A fitted model's guesses.

Calculations on CsRb₂Cu₃As₂ (R-3m) with ML-r2SCAN+SOC yield a conduction spin splitting of 0.0 meV.
Calculations on C5H9NO3S (P-1) with ML-r2SCAN+SOC yield a conduction spin splitting of 0.0 meV.